Surrogate-model predictions

4H-silicon carbide, O–Co defect pair (O_i–Co_i) / ML-estimated HSE06 / binding energy Eb (neutral pair from neutral constituents, energy cost of separating the pair): 1.35 eV